Surrogate-model predictions for materials that may not exist (not simulated directly)

Calculations on ZrO$_2$ with a Cu$_3$Ta overlayer, interfacial oxygen 2 nm⁻² with ML-r²SCAN (remark: a learned potential made the glass) yield a work of adhesion W$_{ad}$ for rigid separation of 2.62 J m⁻². With ML-HSE06 with spin-orbit coupling where it matters, averaged at 300 K, over all directions, we obtain for Zn$_2$InAgSe$_2$O$_2$ (Pc) an avg. m$_h$* at the HSE06 level of 0.80 m₀. With ML-r²SCAN+rVV10, we obtain for R3m BaTiO3(11-20) on F-43m CdSe(110) (remark: this method failed a lab check) an ideal work of separation of 0.75 J m⁻². With ML-r²SCAN, we obtain for MgPtAl$_2$O$_6$ (R3) a shear modulus μ of 123 GPa. Calculations on melt-quenched amorphous Si$_{0.47}$La$_{0.32}$Mg$_{0.21}$O$_x$ with ML-r²SCAN (remark: a learned potential made the glass) yield a zero-frequency dielectric constant of 11.9. Calculations on AlGaAs$_2$ covered by AlDyO$_3$ with ML-r²SCAN with hybrid band edges (remark: a learned potential made the glass; this method failed a lab check; 4f levels left out) yield an electron barrier height of 1.40 eV. With ML-r²SCAN+rVV10, we obtain for BiSbAs$_2$ (Pm) an estimated bandgap energy of 0.00 eV. With ML-r²SCAN, we obtain for the (10-11) face of Y$_2$LaIn$_6$ (P-3m1) a WF of 3.73 eV.